Estimated by a model fitted to DFT

{"compound": "monoclinic ZrO2", "space_group": "P21/c", "system": "complex of chlorine on the oxygen site and a nitrogen atom at an interstitial site", "method": "ML-HSE06", "complex binding energy, Cl_O(+1) + N_i(+3) → Cl_O–N_i(+4) [eV]": 0.02}
{"compound": "rutile TiO2", "system": "Sc on Ti's site next to interstitial Li", "method": "ML-HSE06", "pair binding energy at total charge 0 [eV]": 0.01}
{"compound": "aluminum nitride", "system": "diffusion of interstitial vanadium, q = 0", "method": "estimated HSE06", "migration barrier [eV]": 2}
{"compound": "GaN", "space_group": "P63mc", "system": "migration of interstitial Co, wurtzite, charge +3", "method": "ML-estimated HSE06", "migration enthalpy [eV]": 1.96}
{"compound": "HfO2", "space_group": "Pca21", "system": "I_O-P_O pair", "method": "ML-estimated HSE06", "remark": "shallow levels aren't counted", "charge transition level (+2/0) below the conduction band minimum [eV]": 3.37}
{"compound": "crystalline InGaZnO4, with Ga and Zn ordered in rows", "system": "Sn on Ga's site next to interstitial H", "method": "ML-predicted HSE06", "equilibrium binding energy at mid-gap [eV]": -0.36}
{"compound": "wurtzite BeO", "system": "0 state of the interstitial Ga atom", "method": "ML-estimated r2SCAN", "migration enthalpy [eV]": 1.05}
{"compound": "MgO", "space_group": "Fm-3m", "system": "Ge atom occupying a Mg site next to a vacancy on the O site", "method": "ML-predicted HSE06", "binding energy of the pair in charge state 0 [eV]": 1.19}
{"compound": "cuprite Cu2O", "system": "+1 state of interstitially diffusing Al", "method": "estimated r2SCAN", "migration enthalpy [eV]": 0.92}
{"compound": "C", "space_group": "Fd-3m", "system": "Al on C's site next to Cd on C's site", "method": "estimated HSE06", "energy released by the reaction Al_C(-1) + Cd_C(0) → Al_C–Cd_C(-1) [eV]": 3.25}
{"compound": "rutile GeO2", "system": "Ba_Ge-Ga_Ge complex", "method": "ML-HSE06", "energy gain upon Ba_Ge(0) + Ga_Ge(-1) → Ba_Ge–Ga_Ge(-1) [eV]": 0.49}
{"compound": "bixbyite In2O3", "system": "complex of substitutional calcium on the indium sublattice and substitutional germanium on the indium sublattice", "method": "estimated HSE06", "binding energy (Fermi level at the host's own trapped hole's level) [eV]": 0.17}
{"compound": "zinc-blende AlAs", "system": "nearest-neighbor pair of tellurium in place of one arsenic atom and a nickel atom occupying an aluminum site", "method": "surrogate HSE06", "remark": "shallow levels aren't counted", "thermodynamic charge transition level (+1/0) from the valence band [eV]": 0.18}
{"compound": "h-BN", "space_group": "P63/mmc", "system": "complex of O replacing a N atom and a Fe_i interstitial", "method": "surrogate HSE06", "pair binding energy at total charge +2 [eV]": -1.82}
{"compound": "GaAs", "system": "interstitial S in charge state +2, zinc-blende", "method": "ML-predicted HSE06", "hopping barrier for long-range diffusion [eV]": 1.32}
{"compound": "4H-SiC", "system": "Pt-on-Si substitution directly beside interstitial Co", "method": "surrogate HSE06", "binding energy (positive if they attract) (Pt_Si(-2) + Co_i(0) → Pt_Si–Co_i(-2)) [eV]": 1.75}
{"compound": "hexagonal La2O3", "system": "first-neighbour pair formed by one Br atom in place of a host O atom and Zr substituting for La", "method": "ML-estimated HSE06", "remark": "shallow levels aren't counted", "0/-2 thermodynamic level (from VBM) [eV]": 4.87}
{"compound": "HfSiO4", "space_group": "I41/amd", "system": "interstitial Pd atom in the +1 charge state, zircon-type", "method": "estimated r2SCAN", "rate-limiting migration barrier [eV]": 0.43}
{"compound": "beta-Ga2O3", "space_group": "C2/m", "system": "Be atom occupying a Ga site beside As replacing an O atom", "method": "ML-predicted HSE06", "binding energy at E_F = the conduction band's bottom [eV]": -0.31}
{"compound": "silicon", "system": "single Na interstitial adjacent to the H interstitial", "method": "surrogate HSE06", "stabilization energy of the pair in H_i(+1) + Na_i(+1) → H_i–Na_i(+2) [eV]": -0.32}
{"compound": "beta-Si3N4", "system": "single I atom replacing N directly beside the La_Si substitutional defect", "method": "estimated HSE06", "remark": "shallow levels aren't counted", "+1/-1 level, VBM-referenced [eV]": 4.08}
{"compound": "bixbyite Y2O3", "system": "K at an interstitial site paired with the Sc-on-Y substitution at nearest-neighbour distance", "method": "ML-estimated HSE06", "remark": "shallow levels aren't counted", "0/-1 charge-state transition energy above the VBM [eV]": 5.58}
{"compound": "SiGe, ordered as zinc blende (the real alloy is random)", "system": "As on the Si site next to Ba on the Ge site", "method": "ML-HSE06", "binding energy (positive if they attract) (Fermi level at the conduction band's bottom) [eV]": 1.17}
{"compound": "tetragonal SrTiO3", "system": "complex of Fe at a site normally held by Ti and the Cd-on-Ti substitution at nearest-neighbour separation", "method": "ML-HSE06", "remark": "shallow levels aren't counted", "0/-1 charge-state transition energy above the VBM [eV]": 0.85}